## orthorhombic Na2P6Se6S9 in #33
ML-r2SCAN and r2SCAN+rVV10 results
static dielectric constant: 7

## rhombohedral PrAg3S2F2 in #160
ML-r2SCAN0 results
static dielectric constant: 15